These calculated values have been blurred a little, so none is exact.

Our approximate r2SCAN with HSE06 band edges estimate of the hole barrier for MgPd on GaSb(001) (remark: this method failed its lab check) is 0.59 eV.
As for H_i at the AlAs/GaAs(001) heterointerface (1.56×10¹⁴ per cm²) (remark: a nearly equal site gives another shift), the partition energy (inside AlAs less inside GaAs) with approximate r²SCAN comes out at 0.00 eV.
Approximate r²SCAN | Mg in place of Al or In at the interface of In0.5Al0.5As on InP(001) (1.43×10¹⁴ per cm²) | partition energy (inside In0.5Al0.5As less inside InP) | about -0.12 eV
Density functional theory with approximate HSE06 + spin-orbit coupling puts the electron barrier from the first layer into the second for the Cd0.625Mg0.375Te/CdS0.3125Te0.6875 heterojunction, strained to CdTe (001) at -0.42 eV.
Result for the aluminum–aluminum complex (Al_Si–Al_Si) in alpha-quartz silicon dioxide, approximate HSE06 level, binding energy (positive if they attract) (Al_Si(-1) + Al_Si(0) → Al_Si–Al_Si(-1)): 0.74 eV.
If you need the hole barrier for SiGe(110) contacted by IrTe2 (remark: this method failed its lab check), approximate r2SCAN with HSE06 band edges gives about -0.1 eV.
Modelling the vacancy–carbon complex (V_Ga–C_As) in zinc-blende gallium(III) arsenide (#216) (remark: C_As–v_Ga(0) can rearrange into a lower defect; the host may rearrange around C_As–v_Ga(0); C_As–v_Ga can rearrange into a lower defect; v_Ga can rearrange into a lower defect) with approximate HSE06, one finds that the binding energy (positive if they attract) (C_As(-1) + v_Ga(0) + h⁺ → C_As–v_Ga(0)) is about 0.33 eV.
The value we adopt for the approximate r2SCAN+rVV10 with HSE06 band edges hole barrier from the lower sheet into the upper of the GaSe/Mo0.5W0.5Se2 vdW heterojunction (remark: this method failed a lab check: barrier for holes) is about 0.8 eV.
[approximate r²SCAN] The lowest energy found relative to the nearest pair (charge 0, 4.6 Å apart) for F on O's site next to N on O's site in HfZrO4 (Pc, an ordered alloy) is 0.21 eV.
